Estimates for ideal, clean interfaces

When the WO₃(001)–Pt₃Sn(111) interface is calculated with estimated r2SCAN+rVV10 (remark: this method failed a lab check: a work of adhesion's change between two substrates), the work of separation (WoS) is 0.67 J m-2.